tin (Sn) [I4_1/amd], single silver impurity atom; ML-DFT-r2SCAN; solution energy E_sol (elemental solute reference): 0.42 eV
β-AlIn0.5Ga0.5O3–β-(Al0.375Ga0.625)2O3 heterointerface on β-Al0.25Ga1.75O3(001); an ML model of a dielectric-dependent hybrid + spin-orbit coupling (remark: this method failed a lab check); valence band offset E_v(β-AlIn0.5Ga0.5O3) − E_v(β-Al0.75Ga1.25O3): 0.14 eV
orthorhombic SrGd2O4(100)/cubic ScNiSb(110); ML-r2SCAN+rVV10 (remark: this method failed a lab check); W_sep: 1.07 J/m2
Ni3Si/AlAs(001) interface; ML-DFT-r2SCAN; areal energy density of the interface: 1.31 J/m2